# Learned estimates of DFT results for real and hypothetical materials

| compound | method | interface energy E$_{int}$ [J m-2] |
|---|---|---|
| interface between Be and CdSe (000-1) | ML-DFT-r2SCAN | 1.28 |
| interface between La$_{2}$Ni$_{3}$ and BeTe (110) | ML-DFT-r2SCAN | -1.39 |